A fitted model's guesses for materials that may not exist (not calculations)

Formula; Space group; Theory; Photovoltaic efficiency limit of a 0.5 μm film from direct optical transitions [%]
monoclinic H22I4N2PbSe8; P2_1/c; ML-r²SCAN+rVV10 shifted to the HSE06 gap; 13
rhombohedral InMg2NbO6; R3; ML-r²SCAN+U shifted to the HSE06 gap; 0
orthorhombic F10HfSn3; Cmcm; ML-r²SCAN shifted to the HSE06 gap; 0
tetragonal CsPPdSe4; I4/mcm; ML-r²SCAN+rVV10 shifted to the HSE06 gap; 6
monoclinic GaH10NO2; P2_1/c; ML-r²SCAN+rVV10 shifted to the HSE06 gap; 0
orthorhombic AsGaRbTe2; Cmc2_1; ML-r²SCAN shifted to the HSE06 gap; 24
NiCuV4O12; C2; ML-r²SCAN+U shifted to the HSE06 gap; 1
Bi2WMnO6; C2/c; ML-r²SCAN+U shifted to the HSE06 gap; 11
rhombohedral Cs3O13Sn2Ta3; R-3; ML-r²SCAN shifted to the HSE06 gap; 0
tetragonal K4PtS5; I4/m; ML-r²SCAN+rVV10 shifted to the HSE06 gap; 27
monoclinic Cl4PbZn; C2/m; ML-r²SCAN+U+rVV10 shifted to the HSE06 gap; 0
orthorhombic CsF5In; Immm; ML-r²SCAN shifted to the HSE06 gap; 1